Surrogate-model predictions

{"formula": "AlB2-type ThNi2(0001) deposited on bcc Nb(111)", "xc": "ML-r²SCAN+rVV10", "work of separation W_sep [J/m2]": 4.23}
{"formula": "Cu3Au(111) deposited on NiSi(011)", "xc": "ML-r²SCAN+rVV10", "remark": "this method has passed no lab check, and failed one on pairs that react", "work of separation W_sep [J/m2]": 2.8}
{"formula": "P-421c Pd4S(001) on P21212 Pd7Se4(100)", "xc": "ML-r²SCAN+rVV10", "work of separation W_sep [J/m2]": 2.86}
{"formula": "hexagonal ZnS(0001)A [4H polytype] deposited on hexagonal WSe2(0001)", "xc": "ML-r²SCAN+rVV10", "work of separation W_sep [J/m2]": 0.22}
{"formula": "orthorhombic LaRh(010) deposited on orthorhombic Bi2O2S(110)", "xc": "ML-r²SCAN+rVV10", "remark": "this method failed a lab check: work of separation", "work of separation W_sep [J/m2]": 1.82}
{"formula": "trigonal La2O2S(01-11) deposited on trigonal SrZn2As2(10-11)", "xc": "ML-r²SCAN+rVV10", "work of separation W_sep [J/m2]": 1.16}
{"formula": "orthorhombic RuAs2(010) deposited on rhombohedral NaRhO2(0001)", "xc": "ML-r²SCAN+rVV10", "work of separation W_sep [J/m2]": 0.88}
{"formula": "CsCl-type HoHg(100) deposited on orthorhombic Ir2Si(100)", "xc": "ML-r²SCAN+rVV10", "work of separation W_sep [J/m2]": 4.47}
{"formula": "cubic TiNiSn(110) deposited on tetragonal AlInAs2(100) [zincblende (110)]", "xc": "ML-r²SCAN+rVV10", "work of separation W_sep [J/m2]": 2.52}
{"formula": "hexagonal ScB2(0001) deposited on orthorhombic TlI(111)", "xc": "ML-r²SCAN+rVV10", "remark": "this method failed a lab check: work of separation", "work of separation W_sep [J/m2]": 1.29}
{"formula": "Ir(111) on MgCO3(10−14) (calcite structure)", "xc": "ML-r²SCAN+rVV10", "remark": "this method failed a lab check: a work of adhesion's change between two substrates", "work of separation W_sep [J/m2]": 0.59}
{"formula": "Fe(110) deposited on ZnF2(100)", "xc": "ML-r²SCAN+rVV10", "remark": "this method has passed no lab check, and failed one on pairs that react", "work of separation W_sep [J/m2]": 1.31}
{"formula": "orthorhombic Pd2B(101) deposited on tetragonal AlGaAs2(100) [zincblende (110)]", "xc": "ML-r²SCAN+rVV10", "remark": "this method failed a lab check: work of separation", "work of separation W_sep [J/m2]": 1.6}
{"formula": "L12 CuAu3(110) deposited on η′-Cu6Sn5(100)", "xc": "ML-r²SCAN+rVV10", "work of separation W_sep [J/m2]": 2.47}
{"formula": "Cmc21 WP2(010) on P4/mmm MnGa(001)", "xc": "ML-r²SCAN+rVV10", "work of separation W_sep [J/m2]": 3.27}
{"formula": "α-Pt2Si(100) deposited on orthorhombic Nb3B4(001)", "xc": "ML-r²SCAN+rVV10", "work of separation W_sep [J/m2]": 3.91}
{"formula": "cubic LaCd(100) deposited on hexagonal MoS2(0001)", "xc": "ML-r²SCAN+rVV10", "remark": "this method failed a lab check: work of separation", "work of separation W_sep [J/m2]": 1.53}
{"formula": "Fm-3m Pt(110) on Cmc21 MoP2(010)", "xc": "ML-r²SCAN+rVV10", "work of separation W_sep [J/m2]": 3.27}
{"formula": "P63/mmc InSe(0001) on Pbcm PbO(100)", "xc": "ML-r²SCAN+rVV10", "work of separation W_sep [J/m2]": 0.27}
{"formula": "cubic TaC(100) deposited on cubic Co2MnGa(110)", "xc": "ML-r²SCAN+rVV10", "work of separation W_sep [J/m2]": 2.93}
{"formula": "α-Ti3AlC2(0001) deposited on rhombohedral SrCN2(01-12)", "xc": "ML-r²SCAN+rVV10", "remark": "this method failed a lab check: work of separation", "work of separation W_sep [J/m2]": 1.38}
{"formula": "B2 TbMg(110) deposited on orthorhombic Cu3Sn(100)", "xc": "ML-r²SCAN+rVV10", "work of separation W_sep [J/m2]": 2.27}
{"formula": "fcc Co(100) deposited on tetragonal NbAs(103)", "xc": "ML-r²SCAN+rVV10", "work of separation W_sep [J/m2]": 2.96}
{"formula": "fcc Co(100) deposited on tetragonal WSi2(001)", "xc": "ML-r²SCAN+rVV10", "work of separation W_sep [J/m2]": 4.05}
{"formula": "cubic PtAl(111) deposited on trigonal CaMg2N2(0001)", "xc": "ML-r²SCAN+rVV10", "remark": "this method failed a lab check: work of separation", "work of separation W_sep [J/m2]": 2.06}
{"formula": "hexagonal Dy(0001) deposited on cubic Li2Se(111)", "xc": "ML-r²SCAN+rVV10", "remark": "this method failed a lab check: work of separation", "work of separation W_sep [J/m2]": 0.8}
{"formula": "rhombohedral Sb2Te2Se(0001) deposited on rhombohedral CsICl2(01-12)", "xc": "ML-r²SCAN+rVV10", "work of separation W_sep [J/m2]": 0.16}
{"formula": "hexagonal Hf2S(0001) deposited on tetragonal Nb3B2(110)", "xc": "ML-r²SCAN+rVV10", "work of separation W_sep [J/m2]": 5.17}
{"formula": "bcc K(110) deposited on pyrite-type PdAs2(110)", "xc": "ML-r²SCAN+rVV10", "work of separation W_sep [J/m2]": 1.22}
{"formula": "orthorhombic Pd3B(110) deposited on δ-Ni2Si(100)", "xc": "ML-r²SCAN+rVV10", "work of separation W_sep [J/m2]": 3.55}
{"formula": "hexagonal Tm(0001) deposited on tetragonal Cs2HgO2(110)", "xc": "ML-r²SCAN+rVV10", "remark": "this method failed a lab check: work of separation", "work of separation W_sep [J/m2]": 2.62}
{"formula": "orthorhombic Ti9Se2(100) deposited on cubic HfO2(110)", "xc": "ML-r²SCAN+rVV10", "remark": "this method failed a lab check: work of separation", "work of separation W_sep [J/m2]": 2.53}